{"formula": "CaHfGe2O7", "sg": "C2", "xc": "ML-DFT-r2SCAN", "remark": "without LO-TO splitting", "top zone-centre optical mode [1/cm]": 901}
{"formula": "Rb2CoAuO4", "sg": "Amm2", "xc": "ML-r²SCAN+U", "remark": "without LO-TO splitting", "top zone-centre optical mode [1/cm]": 734}
{"formula": "MnFe2Si2Ni2", "sg": "C222", "xc": "ML-DFT-r2SCAN", "remark": "without LO-TO splitting", "top zone-centre optical mode [1/cm]": 387}
{"formula": "NiSO4 (nickelous sulfate)", "sg": "Cmcm", "xc": "ML-r²SCAN+U", "remark": "without LO-TO splitting", "top zone-centre optical mode [1/cm]": 1229}
{"formula": "C24F20TaCs", "sg": "I-42m", "xc": "ML-r²SCAN+rVV10", "remark": "without LO-TO splitting", "top zone-centre optical mode [1/cm]": 1825}
{"formula": "LiOCN", "sg": "Pnma", "xc": "ML-r²SCAN+rVV10", "remark": "without LO-TO splitting", "top zone-centre optical mode [1/cm]": 2263}
{"formula": "KThAgAs2", "sg": "P-3m1", "xc": "ML-HSEsol", "remark": "without LO-TO splitting", "top zone-centre optical mode [1/cm]": 190}
{"formula": "ScH24AuC26S6", "sg": "P-4", "xc": "ML-r²SCAN+rVV10", "remark": "without LO-TO splitting", "top zone-centre optical mode [1/cm]": 3304}
{"formula": "CdAs4", "sg": "P4_12_12", "xc": "ML-DFT-r2SCAN", "remark": "without LO-TO splitting", "top zone-centre optical mode [1/cm]": 272}
{"formula": "K2Pb(OH)6 (potassium hexahydroxyplumbate)", "sg": "R-3", "xc": "ML-r²SCANh", "remark": "without LO-TO splitting", "top zone-centre optical mode [1/cm]": 3577}
{"formula": "Na2GeO2(BO3)", "sg": "P3m1", "xc": "ML-r²SCAN+U", "remark": "without LO-TO splitting", "top zone-centre optical mode [1/cm]": 1352}
{"formula": "AlC2P", "sg": "P-4m2", "xc": "ML-DFT-r2SCAN", "remark": "without LO-TO splitting", "top zone-centre optical mode [1/cm]": 942}